Estimated by a model fitted to DFT

We ran estimated HSE06 on B on Hf's site next to a vacancy of O in baddeleyite-type HfO2 (remark: shallow levels aren't counted) and found that its transition level above valence band (-1/-2) is 5.06 eV.
We ran estimated HSE06 on O on the F sublattice next to the Al-on-Ca substitution in fluorite CaF2 (remark: shallow levels aren't counted) and found that its +1/0 thermodynamic level (from VBM) is 3.32 eV.
We ran estimated HSE06 on the La-on-Zr substitution and a vacancy on the Zr sublattice side by side in monoclinic ZrO2 (remark: shallow levels aren't counted) and found that its transition level above valence band (-3/-5) is 2.4 eV.
We ran ML-predicted HSE06 on the 1NN complex of a single Cl atom replacing C with the Sc-on-Si substitution in 4H-SiC (remark: shallow levels aren't counted) and found that its energy of the +2/+1 transition above the valence band top is 2.3 eV.
When a Se_O substitution paired with a K atom at an interstitial site in bixbyite In2O3 (Ia-3) is calculated with estimated HSE06 (remark: shallow levels aren't counted), the transition level above valence band (+3/+1) is 1.01 eV.
When Se on the N sublattice and the Ni interstitial side by side in wurtzite AlN is calculated with ML-predicted HSE06 (remark: shallow levels aren't counted), the transition level above valence band (0/-1) is 5.34 eV.
We ran estimated HSE06 on a Be_i interstitial beside selenium in place of one nitrogen atom in β-Si3N4 (remark: shallow levels aren't counted) and found that its +3/+1 charge-state transition energy above the VBM is 2.43 eV.
When the nearest-neighbour configuration of Al on the Sc sublattice and the La_Sc substitutional defect in bixbyite Sc2O3 is calculated with ML-estimated HSE06 (remark: shallow levels aren't counted), the transition level above valence band (0/-1) is 5.64 eV.